Approximate values: calculated results with some random noise added.

This section concerns ML indium monoselenide in contact with cadmium(0001) (remark: this method failed a lab check: a barrier's change between two contacts, against spectra), whose Ec − EF at the interface in approximate r2SCAN+rVV10 with HSE06 band edges is 0.01 eV.
The approximate r2SCAN+rVV10 with HSE06 band edges number for the Ec − EF at the interface of a Pm3̄m VIr₃(110) contact on Cc copper germanium sulfide (010) (remark: this method failed a lab check: a barrier's change between two metals on one substrate) is 0.2 eV.
Applied to Pm-3m RuAl(110) on Pnma MoO3(100) (remark: this method failed a lab check: a barrier's change between two metals on one substrate), approximate r2SCAN+rVV10 with HSE06 band edges gives the Ec − EF at the interface as about 0.59 eV.
Approximate r2SCAN+rVV10 with HSE06 band edges predicts the Ec − EF at the interface for an I4/mmm indium(001) contact on P4₂/mnm tin dioxide (110) (remark: this method failed a lab check: a barrier's change between two metals on one substrate) to be -0.66 eV.
The approximate r2SCAN+rVV10 with HSE06 band edges functional places the Ec − EF at the interface for a tungsten(110)/Al₂SiO₅(001) stack at 3.79 eV.
When a P3̄m1 hafnium ditelluride (0001) contact on P4₂/mnm tin dioxide (110) (remark: this method failed a lab check: a barrier's change between two metals on one substrate) is treated with approximate r2SCAN+rVV10 with HSE06 band edges, the Ec − EF at the interface is about -0.2 eV.
This section concerns Cu(111) on HfO2(110) (polar orthorhombic hafnia structure), whose Ec − EF at the interface in approximate r2SCAN+rVV10 with HSE06 band edges is 2.65 eV.
In the case of the interface between amorphous Ta₀.₆Si₀.₄O₂.₃ and In₂AsP (remark: a learned potential made the glass; this method failed its lab check), the conduction band offset (CBO, the insulator relative to the semiconductor) from approximate r2SCAN with hybrid band edges is about 2.5 eV.
The conduction band offset (CBO, the insulator relative to the semiconductor) for amorphous Er0.6Nb0.4O1.9 on GaN (remark: a learned potential made the glass; this method failed a lab check: barrier for electrons; 4f levels left out), according to approximate r2SCAN with hybrid band edges, is 0.95 eV.
Next is a Pmmn TaNi₃(010) contact on F4̄3m cadmium sulfide (110) (remark: this method failed a lab check: a barrier's change between two metals on one substrate), where approximate r2SCAN+rVV10 with HSE06 band edges puts the Ec − EF at the interface at 0.19 eV.
The Ec − EF at the interface for a Pm3̄m ScRh₃(111) contact on P3̄m1 hafnium disulfide (0001) (remark: this method failed a lab check: a barrier's change between two metals on one substrate), according to approximate r2SCAN+rVV10 with HSE06 band edges, is about 0.85 eV.
